Approximate values from a learned model for materials that may not exist (not simulated directly):

Compound & Space group & Theory & Formation energy with spin-orbit coupling [eV/atom] \\
\hline
NaLiPtCl$_6$ & No. 163 & ML-r2SCAN+rVV10 & -1.4 \\